# Learned estimates of DFT results for materials that may not exist (not first-principles results)

* AgSbO3/NaSbO3 heterojunction (substrate: K0.5Na0.5TaO3(001)): an ML model of a dielectric-dependent hybrid+SOC (remark: this method failed a lab check) electron barrier from the first layer into the second 0.8 eV